Estimated by a model fitted to DFT

Interstitial lutetium (Luᵢ) diffusion in 4H-silicon carbide (space group P6₃mc) (q = +1) was studied in ML-estimated HSE06, where its migration barrier equals 2.27 eV.
Within estimated HSE06, migration of the Al_In–V_In pair in zinc blende indium(III) phosphide (space group F-43m) (q = -3) is found to have a migration barrier of 2.33 eV.
Interstitial carbon (Cᵢ) diffusion in α-quartz germania (space group P3₁21) (q = +2) was studied in ML-estimated HSE06, where its migration barrier equals 1.32 eV.
Within surrogate HSE06, interstitial hydrogen (Hᵢ) diffusion in α-quartz silicon dioxide (space group P3₂21) (q = +1) is found to have a migration barrier of 0.55 eV.
Ni migration by the interstitial mechanism in ZrO2 (space group P42/nmc) (tetragonal, charge 0) was studied in ML-predicted r2SCAN, where its migration barrier equals 1.43 eV.
As migration by the vacancy mechanism in C (space group Fd-3m) (diamond-cubic, on C's site, paired with a vacancy of C, charge 0) was studied in ML-predicted r2SCAN, where its migration barrier equals 8.02 eV.
Within estimated HSE06, interstitial iodine (Iᵢ) diffusion in rock salt magnesia (space group Fm-3m) (q = +3) is found to have a migration barrier of 2.47 eV.
Interstitial chromium (Crᵢ) diffusion in monoclinic hafnia (space group P2₁/c) (q = +1) was studied in ML-r2SCAN, where its migration barrier equals 2.84 eV.
Interstitial chromium (Crᵢ) diffusion in zinc blende boron arsenide (space group F-43m) (q = 0) was studied in surrogate HSE06, where its migration barrier equals 2.26 eV.
Within ML-estimated r2SCAN, migration of the Cl_O–V_O pair in bixbyite yttria (space group Ia-3) (q = +1) is found to have a migration barrier of 2.67 eV.
Within ML-HSE06, interstitial boron (Bᵢ) diffusion in zinc blende ZnTe (space group F-43m) (q = +3) is found to have a migration barrier of 1.04 eV.
Within surrogate HSE06, interstitial bromine (Brᵢ) diffusion in zinc blende cadmium telluride (space group F-43m) (q = -1) is found to have a migration barrier of 0.92 eV.
Interstitial titanium (Tiᵢ) diffusion in cuprite copper(I) oxide (space group Pn-3m) (q = +3) was studied in surrogate r2SCAN, where its migration barrier equals 0.69 eV.
Interstitial germanium (Geᵢ) diffusion in bixbyite scandia (space group Ia-3) (q = +4) was studied in ML-r2SCAN, where its migration barrier equals 2.05 eV.
Within ML-estimated r2SCAN, interstitial niobium (Nbᵢ) diffusion in corundum aluminum oxide (space group R-3c) (q = +2) is found to have a migration barrier of 3.07 eV.
Within ML-predicted r2SCAN, migration of the I_Ta–V_Ta pair in bcc tantalum metal (space group Im-3m) is found to have a migration barrier of 1.17 eV.
Migration of the Zn_Si–V_Si pair in orthorhombic nickel monosilicide (space group Pnma) was studied in surrogate r2SCAN, where its migration barrier equals 1.72 eV.
Interstitial silver (Agᵢ) diffusion in β-gallium(III) oxide (space group C2/m) (q = +2) was studied in ML-predicted r2SCAN, where its migration barrier equals 0.28 eV.
Interstitial helium (Heᵢ) diffusion in fcc iridium (space group Fm-3m) was studied in estimated r2SCAN, where its migration barrier equals 0.44 eV.
Migration of the Zn_Ag–V_Ag pair in fcc elemental silver (space group Fm-3m) was studied in ML-r2SCAN, where its migration barrier equals 0.6 eV.
Within surrogate r2SCAN, interstitial tungsten (Wᵢ) diffusion in zinc blende ZnS (space group F-43m) (q = +1) is found to have a migration barrier of 0.97 eV.
Interstitial bismuth (Biᵢ) diffusion in diamond-cubic silicon (space group Fd-3m) (q = +1) was studied in ML-predicted r2SCAN, where its migration barrier equals 1.19 eV.
Within ML-estimated HSE06, migration of the Cl_N–V_N pair in hexagonal boron nitride (space group P6₃/mmc) (q = +1) is found to have a migration barrier of 5.97 eV.
Migration of the As_Ga–V_Ga pair in wurtzite gallium(III) nitride (space group P6₃mc) (q = -1) was studied in surrogate HSE06, where its migration barrier equals 3.09 eV.